ML estimates for possibly hypothetical materials (not first-principles results):

monolayer PtTe2 on VTe2; ML-r2SCAN+rVV10; work per unit area to rigidly separate the interface 0.30 J/m^2
phosphorene monolayer/Pd(100); ML-r2SCAN+rVV10; work per unit area to rigidly separate the interface 3.11 J/m^2
monolayer MoTe2 on Ag(111); ML-r2SCAN+rVV10; work per unit area to rigidly separate the interface 0.78 J/m^2
PbI2 monolayer/Pb(111); ML-r2SCAN+rVV10; work per unit area to rigidly separate the interface 0.25 J/m^2